Compound  Space group  Theory  Remark  Result
Co(0001)–lithium niobate-type LiTaO₃(10−10) interface  -  ML-r²SCAN+rVV10 with HSE06 band edges  -  Schottky barrier height for electrons 1.44 eV
LiCl(100)/As₂Te₃(001) heterointerface  -  ML-r²SCAN+rVV10 with HSE06 band edges  -  valence band offset ΔE_v (positive if lower in As₂Te₃) -3.05 eV
YCu2ScO4  R-3m  ML-r2SCAN  without LO-TO splitting  highest-frequency Γ mode without LO–TO splitting 712 cm^-1
film of crystalline Ti₃VN₄ on amorphous ZrO₂  -  ML-r2SCAN  a learned potential made the glass  rigid work of separation 1.91 J m⁻²